{"formula": "LaPtGa₂P₄", "sg": "P4/mmm", "xc": "ML-r2SCAN meta-GGA", "elastic tensor component C66 [GPa]": 37.3}
{"formula": "Tb₇H₂₄C₇Cl₇O₁₉", "sg": "P4₂/mcm", "xc": "ML-r²SCAN+rVV10", "elastic tensor component C66 [GPa]": 21.6}
{"formula": "Cu₂RhAu", "sg": "P2₁/m", "xc": "ML-r2SCAN meta-GGA", "elastic tensor component C66 [GPa]": 61.8}
{"formula": "Mn2Ni3Si3", "sg": "P21/m", "xc": "ML-r2SCAN meta-GGA", "elastic tensor component C66 [GPa]": 89.8}
{"formula": "ScGaSiO₅", "sg": "Pnnm", "xc": "ML-r2SCAN meta-GGA", "elastic tensor component C66 [GPa]": 67.2}
{"formula": "V₃RhC", "sg": "Cmcm", "xc": "ML-r2SCAN meta-GGA", "elastic tensor component C66 [GPa]": 114.0}
{"formula": "Cs2KMg3As3", "sg": "P1", "xc": "ML-r²SCAN+rVV10", "elastic tensor component C66 [GPa]": 20.0}
{"formula": "La5InAl2", "sg": "I4/mcm", "xc": "ML-r2SCAN meta-GGA", "elastic tensor component C66 [GPa]": 22.5}
{"formula": "Mn₄CoBi₄", "sg": "C2/m", "xc": "ML-r2SCAN meta-GGA", "elastic tensor component C66 [GPa]": 25.0}
{"formula": "ordered Ca₀.₅Sr₀.₅Te", "sg": "C2", "xc": "ML-r²SCAN+rVV10", "elastic tensor component C66 [GPa]": 23.7}
{"formula": "NiGa₄O₇", "sg": "Pmn2₁", "xc": "ML-r2SCAN meta-GGA", "elastic tensor component C66 [GPa]": 42.1}
{"formula": "ordered Sr₀.₂₅Ca₀.₇₅Te", "sg": "P4/mmm", "xc": "ML-r2SCAN meta-GGA", "elastic tensor component C66 [GPa]": 36.6}
{"formula": "YBa2F8", "sg": "C2/m", "xc": "ML-r2SCAN meta-GGA", "elastic tensor component C66 [GPa]": 22.9}
{"formula": "YSrInSn", "sg": "Amm2", "xc": "ML-r2SCAN meta-GGA", "elastic tensor component C66 [GPa]": 45.7}
{"formula": "YInO2", "sg": "P2/m", "xc": "ML-r²SCAN+rVV10", "elastic tensor component C66 [GPa]": 35.9}
{"formula": "Sr2Ag4ZnGa3", "sg": "P-4m2", "xc": "ML-r2SCAN meta-GGA", "elastic tensor component C66 [GPa]": 12.9}
{"formula": "NaGe2O3N2H3", "sg": "P21/m", "xc": "ML-r2SCAN meta-GGA", "elastic tensor component C66 [GPa]": 30.0}
{"formula": "Ba₃Ga₂O₆", "sg": "I4/mmm", "xc": "ML-r2SCAN meta-GGA", "elastic tensor component C66 [GPa]": 108.4}
{"formula": "InLaTe₃", "sg": "C2/m", "xc": "ML-r²SCAN+rVV10", "elastic tensor component C66 [GPa]": 15.1}
{"formula": "CaMg₁₁Al", "sg": "C2", "xc": "ML-r2SCAN meta-GGA", "elastic tensor component C66 [GPa]": 24.6}
{"formula": "Er₂MnGe₂", "sg": "C2/m", "xc": "ML-r2SCAN meta-GGA", "elastic tensor component C66 [GPa]": 72.1}
{"formula": "Y4GaSi7Ir4Rh6", "sg": "Fmmm", "xc": "ML-r2SCAN meta-GGA", "elastic tensor component C66 [GPa]": 93.3}
{"formula": "La₂SrZn₂", "sg": "Cmmm", "xc": "ML-r2SCAN meta-GGA", "elastic tensor component C66 [GPa]": 17.3}
{"formula": "SrLaRh₂", "sg": "Pmc2₁", "xc": "ML-r2SCAN meta-GGA", "elastic tensor component C66 [GPa]": 23.4}